Neural-network predictions for materials that may not exist (not simulated directly).

Compound  Symmetry  Case  Functional  Remark  Result
amorphous silicon aluminum tantalum oxide (Al/(Si+Al+Ta) = 0.08, Ta/(Si+Al+Ta) = 0.06)  -  -  ML-r²SCAN  a learned potential made the glass  formation energy per atom -2.9 eV/atom
Ni2Si on Ga2AsSb(110)  -  -  ML-r2SCAN with HSE06 band edges  this method failed a lab check  Schottky barrier height for electrons 0.0 eV
Ti2Pd on β-Ga2O3(-201)  -  -  ML-r2SCAN with HSE06 band edges  this method failed a lab check  Schottky barrier height for electrons -0.3 eV
junction between LaAl0.25Y0.75O3 and La0.5Bi0.5InO3 on LaInO3(001)  -  -  an ML model of a dielectric-dependent hybrid + spin-orbit coupling  this method failed a lab check  VBO (LaAl0.25Y0.75O3 − La0.5Bi0.5InO3) -0.6 eV
In0.5Al0.125Ga0.375As/GaAs0.5625Sb0.4375 on InP(001)  -  -  ML-HSE06 + spin-orbit coupling  this method failed a lab check  VBO (In0.5Al0.125Ga0.375As − GaAs0.5625Sb0.4375) -0.4 eV
NiPdF4  P-421m  -  ML-HSE  -  estimated E_g 3.6 eV
Ti4C2BiP  P-6m2  (Bi_Ti + Ti_Bi) defect complex, charge: 0  ML-r²SCAN  -  site-exchange energy for two neighboring atoms 4.8 eV
film of IrGe4(0001) on tin niobate (100)  -  -  ML-r2SCAN+rVV10  this method failed a lab check  interface separation energy 0.8 J m⁻²
Co-Bi-Rh-Pb compound Co4Bi2Rh8Pb  Pmn21  -  ML-r²SCAN  -  Drude plasma frequency 3.0 eV
cadmium sulfide (CdS2)  Pa-3  O_{S}, in the growth that favours it most  ML-r2SCAN with HSE06 band edges  further charges may be stable  formation energy (E_F = E_g/2) 1.2 eV
yttrium tin nitride (Y4Sn2N)  I4/mmm  neutral V_{Sn}, Sn-rich  ML-r²SCAN  -  ΔE_f 3.3 eV
amorphous Sb28Si8S64  -  -  ML-r2SCAN+D3  a learned potential made the glass  formation energy per atom -0.3 eV/atom
Sr3Ga2S2Te4  C2/m  -  ML-HSEsol  -  electronic dielectric constant 6.1
Ag with Bi in solid solution (450 K)  -  -  ML-r²SCAN  -  free energy change per solute atom on segregation from the bulk to grain boundaries -0.4 eV
ZrSi2O6  P-31m  -  ML-r2SCAN+U  -  valence-band hole effective mass 2.0 m_0
AcGeBO5  P21/c  -  ML-r²SCAN  without LO-TO splitting  highest-frequency Γ mode without LO–TO splitting 1086 cm⁻¹